These calculated values have been blurred a little, so none is exact.

The conduction band offset ΔE_c (positive if lower in ZrS3) that approximate r2SCAN+rVV10 with HSE06 band edges assigns to the cubic CdS (110)/monoclinic ZrS3 (001) heterointerface is about 0.34 eV.
The value we adopt for the approximate r2SCAN+rVV10 with HSE06 band edges conduction band offset ΔE_c (positive if lower in UO2F2) of the cubic MgO (100)/rhombohedral UO2F2 (0001) heterointerface is about 5.2 eV.
The approximate r2SCAN+rVV10 with HSE06 band edges number for the conduction band offset ΔE_c (positive if lower in As2Te3) of the tetragonal Ga2AsP (001) [zincblende (100)]/monoclinic As2Te3 (001) heterointerface is 1.55 eV.
For the monoclinic YTaO4 (11-1)/monoclinic HfO2 (11-1) heterointerface, the conduction band offset ΔE_c (positive if lower in HfO2) expected from approximate r2SCAN+rVV10 with HSE06 band edges is about -0.52 eV.
With the approximate r2SCAN+rVV10 with HSE06 band edges functional, the conduction band offset ΔE_c (positive if lower in Ca2Ga2O5) for the tetragonal NiSi3P4 (102)/orthorhombic Ca2Ga2O5 (010) heterointerface works out to about 0.19 eV.
For reference, the approximate r2SCAN+rVV10 with HSE06 band edges conduction band offset ΔE_c (positive if lower in MgGeN2) for the orthorhombic Na2S5 (110)/orthorhombic MgGeN2 (010) heterointerface is -0.9 eV.
The table lists the approximate r2SCAN+rVV10 with HSE06 band edges conduction band offset ΔE_c (positive if lower in FeF2) for the tetragonal HgCdTe2 (001) [zincblende (100)]/tetragonal FeF2 (001) heterointerface as -2.06 eV.
System: the orthorhombic BaSiO3 (001)/monoclinic Ag2ZnSiO4 (010) heterointerface; functional: approximate r2SCAN+rVV10 with HSE06 band edges; conduction band offset ΔE_c (positive if lower in Ag2ZnSiO4): 3.4 eV.
For the conduction band offset ΔE_c (positive if lower in SiO2) for the tetragonal CdSnAs2 (110)/SiO2 (100) (P4_12_12) heterointerface, the approximate r2SCAN+rVV10 with HSE06 band edges value is about -4.15 eV.
At the approximate r2SCAN+rVV10 with HSE06 band edges level, the conduction band offset ΔE_c (positive if lower in MgGeAs2) for the monoclinic As2Se3 (010)/tetragonal MgGeAs2 (001) heterointerface is about 0.5 eV.
Note on the cubic BeTe (110)/cubic YPtSb (110) heterointerface: conduction band offset ΔE_c (positive if lower in YPtSb) with approximate r2SCAN+rVV10 with HSE06 band edges is about 0.4 eV.
[approximate r2SCAN+rVV10 with HSE06 band edges] The conduction band offset ΔE_c (positive if lower in Ge) for the tetragonal AuBr (001)/cubic Ge (100) heterointerface is 0.2 eV.
Within the approximate r2SCAN+rVV10 with HSE06 band edges approximation, the conduction band offset ΔE_c (positive if lower in ZrO2) for the monoclinic Sb2AsS2 (20-1)/tetragonal ZrO2 (001) heterointerface takes the value -0.36 eV.
Within the approximate r2SCAN+rVV10 with HSE06 band edges approximation, the conduction band offset ΔE_c (positive if lower in La2SiO5) for Fm-3m RbBr(100) on P21/c La2SiO5(10-1) takes the value -0.87 eV.
